# Estimates from a network trained on simulations for known or invented materials (not simulated directly)

[ML-r2SCAN] orthorhombic PtZnCaO4 (Imma, no. 74): elastic constant C66 = 18.8 GPa
[ML-r2SCAN] triclinic ZnIr3 (P-1, no. 2): elastic constant C66 = 133.8 GPa
[ML-r2SCAN+rVV10] monoclinic AsO2H5F6 (C2/c, no. 15): elastic constant C66 = 8.8 GPa
[ML-r2SCAN+rVV10] monoclinic C10H8AuN3O2 (P2/c, no. 13): elastic constant C66 = 5.8 GPa